Values estimated by a neural network for known or invented materials (not first-principles results).

[ML-r²SCAN+rVV10 with HSE06 band edges] trigonal GeO2 (10-10)/tetragonal CuInS2 (101) interface: conduction band discontinuity ΔE_c (positive if higher in GeO2) = 1.15 eV
[ML-r²SCAN+rVV10 with HSE06 band edges] cubic Xe (111)/orthorhombic Ag2BaSnSe4 (001) interface: conduction band discontinuity ΔE_c (positive if higher in Xe) = 2.80 eV
[ML-r²SCAN+rVV10 with HSE06 band edges] tetragonal Bi2O2Se (101)/SrAgAs (10-12) (P6_3/mmc) interface: conduction band discontinuity ΔE_c (positive if higher in Bi2O2Se) = -1.29 eV
[ML-r²SCAN+rVV10 with HSE06 band edges] R-3 ZnPtF6(01-12) on P21/c ZrO2(11-1): conduction band discontinuity ΔE_c (positive if higher in ZnPtF6) = -1.96 eV
[ML-r²SCAN+rVV10 with HSE06 band edges] hexagonal ZnO (11-20)/cubic Rb2TeCl6 (110) interface: conduction band discontinuity ΔE_c (positive if higher in ZnO) = -0.06 eV
[ML-r²SCAN+rVV10 with HSE06 band edges] hexagonal ZnS (10-10) [4H polytype]/rhombohedral MnTiO3 (10-14) interface: conduction band discontinuity ΔE_c (positive if higher in ZnS) = 0.33 eV
[ML-r²SCAN+rVV10 with HSE06 band edges] cubic BAs (110)/rhombohedral Sb2Te2Se (0001) interface: conduction band discontinuity ΔE_c (positive if higher in BAs) = 1.18 eV
[ML-r²SCAN+rVV10 with HSE06 band edges] rhombohedral GaF3 (10-14)/rhombohedral BaTiO3 (11-20) interface: conduction band discontinuity ΔE_c (positive if higher in GaF3) = 0.78 eV
[ML-r²SCAN+rVV10 with HSE06 band edges] tetragonal HfO2 (100)/cubic GaAs (110) interface, coincidence cell 3: conduction band discontinuity ΔE_c (positive if higher in HfO2) = 1.24 eV
[ML-r²SCAN+rVV10 with HSE06 band edges] rhombohedral BaSiF6 (11-20)/orthorhombic Ta3N5 (001) interface: conduction band discontinuity ΔE_c (positive if higher in BaSiF6) = 3.02 eV
[ML-r²SCAN+rVV10 with HSE06 band edges] trigonal MgBe2N2 (0001)/rhombohedral Al2O3 (01-12) interface: conduction band discontinuity ΔE_c (positive if higher in MgBe2N2) = -0.32 eV
[ML-r²SCAN+rVV10 with HSE06 band edges] orthorhombic GeSe (001)/cubic ZnS (110) interface: conduction band discontinuity ΔE_c (positive if higher in GeSe) = -0.64 eV
[ML-r²SCAN+rVV10 with HSE06 band edges] Fm-3m LiCl(100) on Cc BiScO3(010): conduction band discontinuity ΔE_c (positive if higher in LiCl) = 3.65 eV
[ML-r²SCAN+rVV10 with HSE06 band edges] cubic AgCl (100)/trigonal SiO2 (01-11) interface: conduction band discontinuity ΔE_c (positive if higher in AgCl) = -3.07 eV
[ML-r²SCAN+rVV10 with HSE06 band edges] P-3m1 CaMg2As2(0001) on Pnnm FeAs2(010): conduction band discontinuity ΔE_c (positive if higher in CaMg2As2) = 0.95 eV
[ML-r²SCAN+rVV10 with HSE06 band edges] cubic RbBr (100)/cubic ZnS (110) interface: conduction band discontinuity ΔE_c (positive if higher in RbBr) = 1.03 eV
[ML-r²SCAN+rVV10 with HSE06 band edges] orthorhombic Cu3PSe4 (010)/hexagonal K3Sb (0001) interface: conduction band discontinuity ΔE_c (positive if higher in Cu3PSe4) = -0.29 eV
[ML-r²SCAN+rVV10 with HSE06 band edges] tetragonal LaOCl (001)/tetragonal SnO2 (100) interface, coincidence cell 3: conduction band discontinuity ΔE_c (positive if higher in LaOCl) = 3.59 eV
[ML-r²SCAN+rVV10 with HSE06 band edges] cubic Ge (110)/trigonal SnS2 (0001) interface: conduction band discontinuity ΔE_c (positive if higher in Ge) = 0.11 eV
[ML-r²SCAN+rVV10 with HSE06 band edges] trigonal CaCd2P2 (0001)/trigonal SrMg2As2 (0001) interface: conduction band discontinuity ΔE_c (positive if higher in CaCd2P2) = 0.01 eV
[ML-r²SCAN+rVV10 with HSE06 band edges] monoclinic As2Te3 (001)/tetragonal ZrO2 (001) interface: conduction band discontinuity ΔE_c (positive if higher in As2Te3) = -1.31 eV
[ML-r²SCAN+rVV10 with HSE06 band edges] orthorhombic Pb3O4 (100)/cubic ZnAl2O4 (110) interface, coincidence cell 2: conduction band discontinuity ΔE_c (positive if higher in Pb3O4) = -3.20 eV
[ML-r²SCAN+rVV10 with HSE06 band edges] Fm-3m RbCl(110) on P21/m V2O5(001): conduction band discontinuity ΔE_c (positive if higher in RbCl) = 5.07 eV
[ML-r²SCAN+rVV10 with HSE06 band edges] P3121 BiPO4(10-10) on Ibam SiS2(010): conduction band discontinuity ΔE_c (positive if higher in BiPO4) = -0.36 eV
[ML-r²SCAN+rVV10 with HSE06 band edges] rhombohedral RbSmO2 (0001)/rhombohedral IrF3 (01-12) interface (remark: 4f levels left out): conduction band discontinuity ΔE_c (positive if higher in RbSmO2) = 2.67 eV
[ML-r²SCAN+rVV10 with HSE06 band edges] P-62m CaAgP(10-10) on Pm-3m K3AuO(110): conduction band discontinuity ΔE_c (positive if higher in CaAgP) = 0.30 eV
[ML-r²SCAN+rVV10 with HSE06 band edges] orthorhombic GeSe (100)/tetragonal HfSiO4 (110) interface: conduction band discontinuity ΔE_c (positive if higher in GeSe) = -1.44 eV
[ML-r²SCAN+rVV10 with HSE06 band edges] rhombohedral CdCl2 (0001)/EuBr3 (021) (Cmcm) interface: conduction band discontinuity ΔE_c (positive if higher in CdCl2) = 1.26 eV
[ML-r²SCAN+rVV10 with HSE06 band edges] cubic In2O3 (100)/tetragonal Cu2HgGeS4 (001) interface: conduction band discontinuity ΔE_c (positive if higher in In2O3) = -0.23 eV
[ML-r²SCAN+rVV10 with HSE06 band edges] rhombohedral RbDyS2 (10-11)/cubic Ge (100) interface (remark: 4f levels left out): conduction band discontinuity ΔE_c (positive if higher in RbDyS2) = 0.15 eV
[ML-r²SCAN+rVV10 with HSE06 band edges] F-43m SiGe(110) on P-3m1 SrMg2N2(0001): conduction band discontinuity ΔE_c (positive if higher in SiGe) = -1.18 eV
[ML-r²SCAN+rVV10 with HSE06 band edges] trigonal Tm2O2S (01-11)/rhombohedral Al4C3 (0001) interface (remark: 4f levels left out): conduction band discontinuity ΔE_c (positive if higher in Tm2O2S) = 0.34 eV